Estimates, from a fitted model

# ML-estimated Debye temperature Θ_D [K]; ML-estimated highest phonon frequency [cm⁻¹]
IrNiSiV | 300 340
LaVAsO | 311 434
Li0.3WS1.2O0.8 | 302 678
Cu2EuP2 | 296 313
OScZr3 | 336 431
Cr0.32Ru0.68 | 458 269
Hf3Ni5 (Pbam, orthorhombic) | 286 256
DyPtSb (P-62m, hexagonal) | 248 162
Br2C2NaO | 166 1771
Ge4Nb3Yb2 | 293 292
PtIr1.98Rh0.02 | 354 202
Sr2Al3(AsO)2 | 333 601
Ba0.92Ni4Sb6.8Sn5.2 | 269 210
Ag3Al4Ca9P11 | 364 402
AsGaGd (F-43m, cubic) | 260 228
Ge3Lu2N4O3 (P-421m, tetragonal) | 443 913